Task: estimate the ML-r²SCAN result for a neutral Te vacancy (V_Te) in In₂Te₂O₇ in Fd3̄m, cubic (Te-rich conditions).
Answer: energy of formation 3.21 eV

Task: estimate the ML-r²SCAN result for a neutral Sr vacancy (V_Sr) in SrMo₃ in Pm3̄n, cubic (Sr-rich conditions).
Answer: energy of formation 1.58 eV

Task: estimate the ML-r²SCAN+rVV10 result for a neutral Mg vacancy in MgCd2P2 in P-3m1 (Mg-rich).
Answer: energy of formation 2.72 eV

Q: What does ML-r²SCAN give for a neutral Eu vacancy (V_Eu) in In₅Eu in P6/mmm, hexagonal (Eu-rich conditions)?
A: The energy of formation is 2.11 eV.

Task: estimate the ML-r²SCAN result for a neutral Si vacancy (V_Si) in zinc-blende Sn₀.₅Si₀.₅ (Si-rich conditions).
Answer: energy of formation 2.10 eV

Q: What does ML-r²SCAN+rVV10 give for a neutral Se vacancy (V_Se) in silver indium selenide (AgInSe₂) in I4̄2d, tetragonal (Se-rich conditions)?
A: The energy of formation is 2.17 eV.

Task: estimate the ML-r²SCAN result for a neutral In vacancy (V_In) in ordered Ga₀.₈₇₅In₀.₁₂₅As in F4̄3m, cubic (In-rich conditions).
Answer: energy of formation 3.47 eV

Task: estimate the ML-r²SCAN result for a neutral As vacancy in PdCuAs in I4mm (As-rich).
Answer: energy of formation 0.62 eV

Q: What does ML-r²SCAN give for a neutral La vacancy (V_La) in Al₆NdLa₅O₁₈ in P321, trigonal (La-rich conditions)?
A: The energy of formation is 13.84 eV.

Task: estimate the ML-r²SCAN result for a neutral N vacancy in Nb28VC7N22 in Pm-3m (N-rich).
Answer: energy of formation 0.22 eV

Task: estimate the ML-r²SCAN+rVV10 result for a neutral C vacancy in C40H24F4N2O8Ru2 in P-1 (C-rich).
Answer: energy of formation 0.18 eV

Task: estimate the ML-r²SCAN result for a neutral Sr vacancy (V_Sr) in BeSr₄Si₃B₂O₁₄ in Pm, monoclinic (Sr-rich conditions).
Answer: energy of formation 10.57 eV

Q: What does ML-r²SCAN give for a neutral vanadium vacancy (Vac_V) in vanadium carbide (VC) in P3₁21, trigonal (V-rich conditions)?
A: The energy of formation is 4.30 eV.

Task: estimate the ML-r²SCAN+rVV10 result for a neutral S vacancy (V_S) in tantalum carbosulfide (Ta₂CS₂) in P3̄m1, trigonal (S-rich conditions).
Answer: energy of formation 3.01 eV

Q: What does ML-r²SCAN give for a neutral Ge vacancy (V_Ge) in IrMgSrGe₂ in I4̄m2, tetragonal (Ge-rich conditions)?
A: The energy of formation is 1.89 eV.

Q: What does ML-r²SCAN give for a neutral O vacancy (V_O) in Rb₃TlSe₂O₈ in P3̄m1, trigonal (O-rich conditions)?
A: The energy of formation is 1.35 eV.

Q: What does ML-r²SCAN give for a neutral O vacancy in Ag2CdSiO4 in I-42m (O-rich)?
A: The energy of formation is 3.29 eV.

Q: What does ML-r²SCAN give for a neutral Ge vacancy in W2Fe5GeC2 in P4/mbm (Ge-rich)?
A: The energy of formation is 1.22 eV.

Task: estimate the ML-r²SCAN result for a neutral Se vacancy (V_Se) in K₄TePd₃Au₄Se₂₀ in C2/m, monoclinic (Se-rich conditions).
Answer: energy of formation 0.63 eV

Q: What does ML-r²SCAN+rVV10 give for a neutral Pb vacancy (V_Pb) in LaPbTe₂ in P3m1, trigonal (Pb-rich conditions)?
A: The energy of formation is 0.09 eV.

Task: estimate the ML-r²SCAN result for a neutral Mn vacancy in ScMnBi2 in P4/nmm (Mn-rich).
Answer: energy of formation 0.05 eV

Q: What does ML-r²SCAN give for a neutral Si vacancy (V_Si) in Fe₂MoSi₄ in Immm, orthorhombic (Si-rich conditions)?
A: The energy of formation is 1.71 eV.

Task: estimate the ML-r²SCAN result for a neutral Cu vacancy (V_Cu) in Ge₃CuPt₂ in Cmcm, orthorhombic (Cu-rich conditions).
Answer: energy of formation 0.62 eV

Q: What does ML-r²SCAN give for a neutral O vacancy (V_O) in ZrTh₂O₆ in P3̄m1, trigonal (O-rich conditions)?
A: The energy of formation is 6.53 eV.